Surrogate-model predictions

formula  method  remark  interface separation energy [J/m2]
Sb2AsS2 (20-1) (C2/m)/CaSnF6 (01-12) (R-3) stack  ML-predicted r2SCAN+rVV10  -  0.26
SiC2N4 (111) (Pn-3m)/InS (010) (Pnnm) stack  ML-predicted r2SCAN+rVV10  -  0.92
TiSb2 (112) (I4/mcm)/CaZn2P2 (0001) (P-3m1) stack  ML-predicted r2SCAN+rVV10  this method failed a lab check: work of separation  0.86
BaMoO4 (101) (I41/a)/BaAl2Te4 (100) (P4/nbm) stack  ML-predicted r2SCAN+rVV10  -  0.19